Machine-learning estimates, not calculations

[surrogate HSE06] ZB InP, one Ga atom in place of a host P atom immediately neighbouring the In_i defect: binding energy when E_F lies at mid-gap = 1.87 eV
[estimated HSE06] monoclinic HfO2 (P21/c), first-neighbour pair formed by Al on the Hf sublattice and N at an interstitial site: binding energy with the Fermi level at the conduction band's bottom = -0.15 eV
[ML-predicted HSE06] wurtzite AlN, nearest-neighbour pair of the Cl interstitial and an extra C atom between lattice sites: fixed-charge binding energy for C_i(0) + Cl_i(-1) → C_i–Cl_i(-1) = 1.96 eV
[estimated HSE06] 4H-SiC, Al on C's site next to P on Si's site: neutral-state association energy = 3.18 eV
[ML-HSE06] α-Al2O3, Hf on Al's site next to W on Al's site: association energy for Hf_Al(+1) + W_Al(0) → Hf_Al–W_Al(+1) = 0.56 eV
[estimated HSE06] Ge-I, complex of Br substituting for Ge and substitutional C on the Ge sublattice: binding energy of the neutral pair = 0.77 eV
[ML-estimated HSE06] wurtzite ZnO (P63mc), nearest-neighbor pair of Sb at a Zn site and S on the O site: binding energy evaluated at the conduction band's bottom = 0.12 eV
[surrogate HSE06] rutile GeO2, vacancy on the O sublattice as a nearest neighbour of one Te atom in place of a host O atom: binding energy (positive if they attract) (Te_O(0) + v_O(+2) → Te_O–v_O(+2)) = 1.32 eV